Estimates, from a fitted model

ML-estimated Young's modulus [GPa]
TeNF3 [P21/c] = 23.9
SbMoRu = 190
Ti0.44Ta0.48Ni0.0032V0.0768C = 509
LaAl8Cr4 = 167
WTiHfC3 = 480
Sm2SnGe2 = 94
SiN = 189
SrFe2Sb1.7P0.3 = 83
TeMn2 = 55
Ta3.4Ti4.6O0.02 = 88
PbCd2Si2 = 52
Hf3Si0.62Ge0.38C2 = 305
Mn7C = 229
TiGe = 196
Mn2Se7 = 56
AlRu2B2 = 311
PRh = 219
MnRbS4 = 24.5
FeScSi5 = 228
MnH2 = 112
Zr0.95Y0.05O1.926 [Fm-3m] = 245
H3N0.94Br0.06 = 18.9
Cu2Ga0.13Ge0.87Se3 [Imm2] = 55
Fe0.9Ni0.1 = 182